{"formula": "monoclinic Bi3BSeO8", "sg": "P21, monoclinic", "xc": "ML-DFT (r2SCAN)", "bulk modulus [GPa]": 44.5}
{"formula": "Ta2OsAl3", "sg": "P63/mmc", "case": "(10-13) surface", "xc": "ML-DFT (PBEsol)", "vacuum work function [eV]": 4.26}
{"formula": "cubic Mn3Al2N", "sg": "P4132, cubic", "case": "neutral v_Al, under aluminum-rich conditions", "xc": "ML-DFT (r2SCAN)", "energy of formation [eV]": 1.44}
{"formula": "orthorhombic Gd2MgZrO6", "sg": "Pbcn, orthorhombic", "xc": "ML-HSE06, on the structure from r²SCAN", "high-frequency dielectric constant": 3.96}
{"formula": "cubic Y2Si2Sb3N9", "sg": "Pa-3, cubic", "xc": "ML-hybrid DFT (HSE06)", "estimated band-gap energy [eV]": 2.95}
{"formula": "amorphous Si-Zr-La-O-N (cation ratio Si:Zr:La = 71:17:12, N/(N+O) = 0.31)", "xc": "ML-r²SCAN with HSE06's shift", "remark": "a learned potential made the glass; this method failed a lab check", "estimated optical gap E_opt from Tauc extrapolation [eV]": 4.22}
{"formula": "amorphous Ta92Bi8 oxide", "xc": "ML-r²SCAN+rVV10", "remark": "a learned potential made the glass", "Young's modulus E [GPa]": 88}
{"formula": "Al (100) on a KO (111) substrate, fit 2", "xc": "ML-r²SCAN+rVV10 with HSE06 band edges", "remark": "this method failed a lab check", "electron Schottky barrier [eV]": 3.31}
{"formula": "rhombohedral La2Bi2Au15", "sg": "R-3m, rhombohedral", "case": "(01-12) facet", "xc": "ML-DFT (PBEsol)", "specific surface energy [J m⁻²]": 0.88}
{"formula": "orthorhombic Sr2SeTeS5", "sg": "Cmc21, orthorhombic", "xc": "ML-DFT (r2SCAN)", "effective mass of electrons [m_0]": 0.39}
{"formula": "Zn(0001) on La2SiO5(−101) (X1 oxyorthosilicate structure)", "xc": "ML-r²SCAN+rVV10 with HSE06 band edges", "electron Schottky barrier [eV]": 2.67}
{"formula": "trigonal LiNiRhO4", "sg": "P-3, trigonal", "xc": "ML-r²SCAN+U", "estimated band-gap energy [eV]": 0.12}
{"formula": "amorphous Ga–Sb–Te (20 at.% Ga, 24 at.% Sb and 56 at.% Te)", "xc": "ML-DFT (r2SCAN)", "remark": "a learned potential made the glass", "dielectric constant κ (static)": 28.1}
{"formula": "amorphous Ga–Si–Te (33 at.% Ga, 25 at.% Si and 42 at.% Te)", "xc": "ML-r²SCAN+D3", "remark": "a learned potential made the glass", "estimated E_gap (excl. tail states) [eV]": 1.39}
{"formula": "orthorhombic Sr2Y2ZnMnO8", "sg": "Amm2, orthorhombic", "xc": "ML-hybrid DFT (HSE06)", "estimated band-gap energy [eV]": 2.88}
{"formula": "triclinic C11H20N2O3", "sg": "P1, triclinic", "xc": "ML-r²SCAN+rVV10", "shear modulus [GPa]": 6.2}